However they are worded, all statements below give machine-learned estimates of the named method's results, not calculations or measurements. Some random noise has been added.

The predicted relaxed work of adhesion for an interface holding S at a dose of 7.6e14 cm^-2 between Mg(0001) and calcium hexaboride-type LaB6(111) (remark: this method has passed no lab check, and failed one on pairs that react), using ML-estimated r2SCAN+rVV10, is about 0.4 J/m2.
In this work, the relaxed work of separation for TiN(001) on tungsten carbide-type TaN(10-10) with B at a coverage of 0.40 ML between them (remark: this method has passed no lab check, and failed one on pairs that react) at the ML-estimated r2SCAN+rVV10 level is 2.46 J/m².
ML-estimated r2SCAN+rVV10 work of adhesion (energy per area to part the interface into relaxed surfaces, leaving the impurity where the energy is lower) for Al(111)/Ti-ended aluminium diboride-type TiB2(0001) with O at an areal density of 5.4 nm^-2 between film and substrate (remark: this method has passed no lab check, and failed one on pairs that react): 2.51 J/m².
[ML-estimated r2SCAN+rVV10] The work of adhesion (energy per area to part the interface into relaxed surfaces, leaving the impurity where the energy is lower) for Rh(001) in contact with spinel-type MgGa2O4(001) across an interface containing H at a dose of 5.8e14 cm^-2 (remark: this method failed a lab check: a work of adhesion's change between two substrates) is 0.91 J/m².
Next is Rh(001)/B-ended aluminium diboride-type NbB2(0001) with P at 1/2 monolayer coverage between film and substrate (remark: this method has passed no lab check, and failed one on pairs that react), where ML-estimated r2SCAN+rVV10 puts the relaxed film-substrate work of separation at about 1.6 J/m².
ML-estimated r2SCAN+rVV10 predicts the work of separation (relaxed, with the impurity staying on whichever surface gives the lower energy) for Sb(0001) in contact with tugarinovite-type MoO2(010) across an interface containing S at 14.0 atoms per nm² (remark: this method has passed no lab check, and failed one on pairs that react) to be 0.3 J/m².
In the ML-estimated r2SCAN description of the Rh(111)/FeSi-type CoSi(001) stack with 9.4e14 atoms/cm² of Si between the layers (remark: not checked against measurements), the interfacial work of separation (both surfaces relaxed, impurity retained by the one that binds it more strongly) is 2.1 J/m².
With ML-estimated r2SCAN, the relaxed separation work (lower of the values for leaving the impurity on the film or on the substrate) for B-ended AlB2(0001) (aluminium diboride structure) covered first with 6.4 atoms/nm² of O and then with Al(001) (remark: not checked against measurements) is 1.4 J/m2.
The ML-estimated r2SCAN+rVV10 prediction for the separation energy per unit area (after relaxation, impurity kept on the side that minimizes the energy) of Mo(110) on W2C(111) (ζ-Fe2N structure) with 8.2 atoms/nm² of S between them (remark: this method has passed no lab check, and failed one on pairs that react) is 1.91 J/m2.
For the film-substrate work of separation (including relaxation, with the impurity remaining on the surface where it is more stable) for Ru(0001) bonded to rock salt-type LiF(001) with Cl at an areal density of 11.5 nm^-2 in between (remark: not checked against measurements), the ML-estimated r2SCAN value is 0.15 J/m².
The ML-estimated r2SCAN value of the work of adhesion (energy per area to part the interface into relaxed surfaces, leaving the impurity where the energy is lower) for Ni(111) bonded to RuO2(100) (rutile structure) with F at 9.0 atoms per nm² in between (remark: not checked against measurements) is 1.3 J/m².
